Estimated by a model fitted to DFT

| Formula | Case | Functional | Complex binding energy (energy cost of separating the pair) for Ta_Hf^5- + Ti_Hf^2- → (Ta_Hf-Ti_Hf)^7- [eV] |
|---|---|---|---|
| ferroelectric orthorhombic hafnium oxide | complex of a Ta dopant on a Hf site and a Ti dopant on a Hf site (TaHf–TiHf) | ML-estimated hybrid DFT (HSE06) | -1.21 |